At the ML-r2SCAN+rVV10 level, monoclinic AsKSSe (Cc, no. 9) shows an effective mass of a hole (m*$_{h}$) of 1.87 m₀.

According to ML-DFT-r2SCAN, Te$_{0.71}$Y$_{0.29}$O$_{x}$N$_{y}$ glass (N/(N+O) = 0.06) (remark: a learned potential made the glass) has a predicted bandgap energy with band tails included of 2.51 eV.

At the ML-DFT-r2SCAN level, orthorhombic AsO$_{5}$Sb (P2$_{1}$2$_{1}$2$_{1}$, no. 19) shows a static dielectric constant ε$_{0}$ of 7.5.

According to ML-DFT-r2SCAN, orthorhombic MgO$_{3}$Se (Pnma, no. 62) has a r2SCAN-BTE orientationally averaged lattice thermal conductivity at 300 K in the isotopically pure limit of 6.5 W/(m·K).

At the ML-r2SCAN+rVV10 level, the (310) face of tetragonal KO$_{5}$Pb$_{4}$ (I4/m, no. 87) shows an E$_{vac}$ − E$_{F}$ of 3.96 eV.

According to ML-DFT-r2SCAN, Rb2Ti2O5 (C2/m) has a CBM effective mass of 3.7 m₀.

At the ML-r2SCAN+rVV10 level, the Sn-ended orthorhombic perovskite-type SrSnO$_{3}$(010)/TiN(001) interface (remark: this method failed a lab check) shows a work of separation of 2.52 J m-2.

At the ML-r2SCAN, from the Fermi surface level, trigonal C$_{3}$Li$_{2}$Zn$_{2}$ (P$\bar{3}$m1, no. 164) shows an average Drude plasma frequency of 4.93 eV.